CaZn7(O2)8 in R-3 | ML-DFT-r2SCAN | formation energy: -0.98 eV per atom
monoclinic Dy9V3S11O12F20 in P21 | ML-DFT-HSE06 (remark: 4f levels left out) | estimated band gap: 2.19 eV